Neural-network predictions for known or invented materials (not simulated directly):

## AlGaN₂(010) [Pmc2₁] [wurtzite (10-10)] contacted by Cd(0001) [P6₃/mmc]
ML-r²SCAN+rVV10 with HSE06 band edges results
remark: this method failed a lab check
Schottky barrier height for electrons: 2.0 eV

## crystalline PdC on amorphous HfSiO4 with 7 O/nm² between them
ML-DFT (r2SCAN) results
remark: a learned potential made the glass; this method failed a lab check
effective work function (EWF): 5.2 eV

## SO2 in P42/mbc, neutral S vacancy, S-rich
ML-r²SCAN+rVV10 results
E_form: 2.7 eV

## Mg2Ge in Fm-3m, Si on Ge's site, in the growth that favours it most
ML-r²SCAN with HSE06 band edges results
remark: further charges may be stable
formation energy ΔEf with the Fermi level at the center of the bandgap: 0.1 eV

## Sr₂Lu₂Cr₃SbO₁₂(001) in C2/m, No. 12
ML-DFT (r2SCAN) results
valence band maximum below the vacuum level: 3.5 eV

## Cu₂CdGeSeS₃ in P2₁, No. 4, temperature: 300
ML-r²SCAN+D4 results
isotopically pure average lattice thermal conductivity at room temperature (r2SCAN, BTE): 4 W/m-K

## Bi4HgSe7 in C2/m, neutral Se vacancy, Se-rich
ML-r²SCAN+rVV10 results
E_form: 1.4 eV

## LaPt₂(111) [Fd-3m] deposited on Ga₂O₃(100) [C2/m]
ML-r²SCAN+rVV10 results
remark: this method failed a lab check
ideal work of separation: 1.8 J/m²

## Ba5Sr4GaSb3O3 in I4/mmm
ML-r²SCAN+rVV10 results
formation energy per atom: -1.8 eV atom⁻¹

## In–Te–Se glass (13 at.% In, 62 at.% Te and 25 at.% Se)
ML-r²SCAN+rVV10 results
remark: a learned potential made the glass
mass density ρm: 5.6 g/cm³

## SrMgCdP2 in Cm
ML-DFT (r2SCAN) results
remark: without LO-TO splitting
highest Γ-point phonon frequency: 331 cm-1

## LaGa₂/In₂AsP(001) Schottky junction
ML-r²SCAN with HSE06 band edges results
remark: this method failed a lab check
Schottky barrier height for electrons: -0.3 eV

## Ti₂ReAl(010) in Cmcm, No. 63
ML-DFT (r2SCAN) results
E_vac − EF: 4.6 eV

## CoRhSO6 in P42nm
ML-r²SCAN+U results
plasma frequency: 0.9 eV

## Ga₃AsS₃ in Pmn2₁, No. 31
ML-r²SCAN+rVV10 results
isotopically pure average lattice thermal conductivity at room temperature (r2SCAN, BTE): 11 W/m-K

## Ba3SiSe5 in Pnma
ML-r²SCAN+rVV10 results
hole effective mass mh*: 1.4 m_0